These calculated values have been blurred a little, so none is exact

A complex of an Al atom occupying a Hf site and Sr at a Hf site in baddeleyite-type HfO2 was studied in approximate HSE06, where its reaction energy gain for Al_Hf(-1) + Sr_Hf(-2) → Al_Hf–Sr_Hf(-3) equals 0.53 eV.
Within approximate HSE06, a nearest-neighbor pair of lanthanum on the aluminum site and hafnium at an aluminum site in α-Al2O3 is found to have a charge transition level (+2/+1) below the conduction band minimum of 7.35 eV.